Rough figures, taken from calculations and perturbed at random

1. monoclinic HfO2 [P21/c], Si substituting for Hf next to the Si_Hf substitutional defect: approximate HSE06 binding energy (positive if they attract) (Fermi level at the host's own trapped hole's level) 0.02 eV